Compound  Symmetry  Functional  Electron mass parallel to the c-axis [mₑ]
monoclinic Ba3CaDy8Cu4O20  Pm, no. 6  ML-DFT (r2SCAN)  8
rhombohedral Nb4O10  R3c, no. 161  ML-r2SCAN+rVV10  3
tetragonal CaAgBiF6  P42nm, no. 102  ML-DFT (r2SCAN)  2.7
tetragonal RbClF3  I4/mmm, no. 139  ML-DFT (r2SCAN)  4